Neural-network predictions for materials that may not exist (not first-principles results):

With ML-DFT-r2SCAN, we obtain for the hafnium oxide/largely disordered Os$_3$Ca interface, interfacial oxygen 7 nm⁻² (remark: a learned potential made the glass) an unrelaxed W$_{sep}$ of 3.11 J m-2.

Calculations on the alumina/crystalline V$_3$Mg interface with ML-DFT-r2SCAN (remark: a learned potential made the glass) yield an unrelaxed W$_{sep}$ of 3.18 J m-2.